Calculated results with some random noise added

Within approximate HSE06 hybrid DFT, the Zn_Al-V_Al associate in 2H-aluminium nitride (remark: Zn_Al–v_Al can rearrange into a lower defect; v_Al can rearrange into a lower defect) is found to have a pairing energy for Zn_Al⁻¹ + V_Al⁻¹ -> (Zn_Al–V_Al)⁻² (> 0 is attractive) of -0.09 eV.
Within approximate HSE06 hybrid DFT, the Al_Ti-V_O associate in rutile titanium(IV) oxide (P42/mnm, No. 136) (remark: sensitive to the host's soft mode) is found to have a pairing energy for Al_Ti⁰ + V_O⁺² -> (Al_Ti–V_O)⁺² (> 0 is attractive) of -0.3 eV.
Within approximate HSE06 hybrid DFT, the Mg_Al-Si_Al associate in sapphire (aluminum(III) oxide) (remark: some electrons of Mg_Al–Si_Al(-4) may be the host's own; some electrons of Si_Al(-3) may be the host's own) is found to have a pairing energy for Mg_Al⁻¹ + Si_Al⁻³ -> (Mg_Al–Si_Al)⁻⁴ (> 0 is attractive) of -0.51 eV.
The In_Zn-H_i associate in wurtzite zinc monoxide (P63mc, No. 186) was studied in approximate HSE06 hybrid DFT, where its pairing energy for In_Zn⁺¹ + H_i⁺¹ + 2 e⁻ -> (In_Zn–H_i)⁰ (> 0 is attractive) equals 0.19 eV.
The Ca_Hf-Cu_i associate in monoclinic hafnium(IV) oxide was studied in approximate HSE06 hybrid DFT (remark: the host may rearrange around Ca_Hf(0)), where its pairing energy for neutral defects (> 0 is attractive) equals 5.95 eV.
Within approximate HSE06 hybrid DFT, Cl on O's site next to Si on Ga's site in beta-Ga2O3 (C2/m) is found to have a pairing energy for neutral defects (> 0 is attractive) of -1.64 eV.
Within approximate HSE06 hybrid DFT, the B_C-B_C associate in diamond (carbon) is found to have a pairing energy for B_C⁻¹ + B_C⁻¹ + 2 h⁺ -> (B_C–B_C)⁰ (> 0 is attractive) of 1.73 eV.
The N_O-Cu_i associate in alpha-quartz silicon(IV) oxide (P3221, No. 154) was studied in approximate HSE06 hybrid DFT, where its pairing energy for N_O⁰ + Cu_i⁺² -> (N_O–Cu_i)⁺² (> 0 is attractive) equals 1.14 eV.
The Y_Zr-H_i associate in m-zirconium(IV) oxide was studied in approximate HSE06 hybrid DFT, where its pairing energy for EF = Ev + Eg/2 (> 0 is attractive) equals -0.17 eV.
The C_N-Mg_Si associate in β-trisilicon tetranitride was studied in approximate HSE06 hybrid DFT (remark: C_N–Mg_Si can rearrange into a lower defect), where its pairing energy for C_N⁻¹ + Mg_Si⁻² -> (C_N–Mg_Si)⁻³ (> 0 is attractive) equals -2.28 eV.
Se on Si's site next to Te on Si's site in diamond cubic Si (Fd-3m) was studied in approximate HSE06 hybrid DFT, where its pairing energy for neutral defects (> 0 is attractive) equals 1.86 eV.
Si on Sb's site next to a vacancy of Sb in zinc-blende GaSb (F-43m) was studied in approximate HSE06 hybrid DFT (remark: Si_Sb–v_Sb(-2) can rearrange into a lower defect; the host may rearrange around Si_Sb–v_Sb(-2); Si_Sb–v_Sb can rearrange into a lower defect; v_Sb(-1) can rearrange into a lower defect; v_Sb can rearrange into a lower defect), where its pairing energy for n-type limit, EF = Ec (> 0 is attractive) equals -0.15 eV.
Within approximate HSE06 hybrid DFT, the Be_B-C_B associate in c-boron nitride is found to have a pairing energy for Be_B⁻¹ + C_B⁺¹ -> (Be_B–C_B)⁰ (> 0 is attractive) of 0.6 eV.
The As_N-Ca_Ga associate in wurtzite gallium mononitride was studied in approximate HSE06 hybrid DFT (remark: As_N–Ca_Ga(+4) can rearrange into a lower defect; As_N–Ca_Ga(+4) may not be converged; As_N–Ca_Ga can rearrange into a lower defect; the host may rearrange around As_N–Ca_Ga(+4)), where its pairing energy for p-type limit, EF = Ev (> 0 is attractive) equals 1.61 eV.
The N_O-Zn_In associate in cubic diindium trioxide was studied in approximate HSE06 hybrid DFT, where its pairing energy for neutral defects (> 0 is attractive) equals 0.67 eV.
The P_Si-V_Si associate in zinc-blende carborundum was studied in approximate HSE06 hybrid DFT (remark: P_Si–v_Si can rearrange into a lower defect; v_Si can rearrange into a lower defect), where its pairing energy for P_Si⁺¹ + V_Si⁻¹ -> (P_Si–V_Si)⁰ (> 0 is attractive) equals 0.72 eV.